Learned estimates of DFT results:

Calculations on AlTaO4(010) with a K(100) overlayer with ML-r²SCAN+rVV10 (remark: this method failed a lab check) yield a W_sep of 0.76 J/m².
With ML-r²SCAN+rVV10, we obtain for BaAgP(10-10) with a Ba2In2O5(100) overlayer (remark: this method failed a lab check) a W_sep of 1.79 J/m².
With ML-r²SCAN+rVV10, we obtain for tetragonal HfO2(100) with a Nb3Au(110) overlayer (remark: this method failed a lab check) a W_sep of 2.57 J/m².
With ML-r²SCAN+rVV10, we obtain for P63/mmc CrSb(10-11) on P-6m2 TaN(10-10) (remark: this method failed a lab check) a W_sep of 2.10 J/m².